# Machine-learning estimates for materials that may not exist

- dipotassium triselenide (Cmc2₁), potassium vacancy diffusion, ion charge: 1, path: the easiest: ML-r²SCAN+rVV10 on a learned potential's paths activation barrier for hopping 0.39 eV
- AgYO₂ (R3̄m), interstitial silver diffusion, ion charge: 1, path: the easiest: ML-HSE06 on a learned potential's paths activation barrier for hopping 0.23 eV
- ScIn3Sn16 (Ccce), Sn migration by the vacancy mechanism, path: the easiest: ML-r²SCAN on a learned potential's paths activation barrier for hopping 0.27 eV
- PoTi₃O₈ (P1̄), oxygen vacancy diffusion, ion charge: -2, path: the easiest: ML-r²SCAN on a learned potential's paths activation barrier for hopping 0.87 eV
- Bi2Se3 (R-3m), Bi migration by the vacancy mechanism, charge: 3, path: the easiest: ML-r²SCAN+rVV10 on a learned potential's paths activation barrier for hopping 1.29 eV
- scandium pyrosilicate (C2/m), scandium vacancy diffusion, ion charge: 3, path: the easiest: ML-r²SCAN on a learned potential's paths activation barrier for hopping 1.76 eV
- ReAu₁₁Bi₆Sb₁₂Te₆ (P3), rhenium vacancy diffusion, path: the easiest: ML-r²SCAN on a learned potential's paths activation barrier for hopping 2.45 eV
- Mg₂W₃O₈ (P6₃mc), magnesium vacancy diffusion, ion charge: 2, path: the easiest: ML-r²SCAN+U on a learned potential's paths activation barrier for hopping 1.23 eV
- RaNiS₂ (Cmcm), radium vacancy diffusion, ion charge: 2, path: the easiest: ML-HSE06 on a learned potential's paths activation barrier for hopping 1.09 eV
- CsKTc₂PbO₇ (Cmcm), oxygen vacancy diffusion, ion charge: -2, path: the easiest: ML-HSE06 on a learned potential's paths activation barrier for hopping 0.90 eV
- Zn2GaPN4 (Pmn21), Zn migration by the vacancy mechanism, charge: 3, path: the easiest: ML-r²SCAN on a learned potential's paths activation barrier for hopping 1.02 eV
- Bi₄P₃As (P4̄3m), interstitial bismuth diffusion, path: the easiest: ML-r²SCAN+rVV10 on a learned potential's paths activation barrier for hopping 0.45 eV
- Sr₆Cu₄SiO₁₂ (R3̄m), strontium vacancy diffusion, ion charge: 2, path: the easiest: ML-HSE06 on a learned potential's paths activation barrier for hopping 1.27 eV
- BaBiO(ScO₃) (Pnma), barium vacancy diffusion, ion charge: 2, path: the easiest: ML-r²SCAN on a learned potential's paths activation barrier for hopping 2.60 eV
- CaFeAlGe₂ (P3m1), calcium vacancy diffusion, ion charge: 2, path: the easiest: ML-HSE06 on a learned potential's paths activation barrier for hopping 1.28 eV
- anti-bixbyite trizinc dinitride, nitrogen vacancy diffusion, ion charge: -3, path: the easiest: ML-r²SCAN on a learned potential's paths activation barrier for hopping 1.59 eV
- Rb₃ZrPt₂S₆F₃ (P1̄), fluorine vacancy diffusion, ion charge: -1, path: the easiest: ML-r²SCAN+rVV10 on a learned potential's paths activation barrier for hopping 1.08 eV
- Zr₅CAs₃ (P6₃/mcm), zirconium vacancy diffusion, path: the easiest: ML-r²SCAN on a learned potential's paths activation barrier for hopping 2.56 eV
- zinc metagermanate (R3̄), zinc vacancy diffusion, ion charge: 2, path: the easiest: ML-HSE06 on a learned potential's paths activation barrier for hopping 0.70 eV
- Tb₂Ir₂Be (C2/c), terbium vacancy diffusion, path: the easiest: ML-r²SCAN on a learned potential's paths activation barrier for hopping 1.23 eV
- SrSc₄O₇ (C2/c), strontium vacancy diffusion, ion charge: 2, path: the easiest: ML-r²SCAN on a learned potential's paths activation barrier for hopping 2.40 eV
- ScB3O6 (R3), O migration by the vacancy mechanism, charge: 1, path: the easiest: ML-r²SCAN on a learned potential's paths activation barrier for hopping 1.09 eV
- ZrSi₂N₄ (P6₁22), silicon vacancy diffusion, ion charge: 3, path: the easiest: ML-HSE06 on a learned potential's paths activation barrier for hopping 2.04 eV
- ZnIn₂SnO₆ (R3), zinc vacancy diffusion, ion charge: 2, path: the easiest: ML-r²SCAN on a learned potential's paths activation barrier for hopping 3.10 eV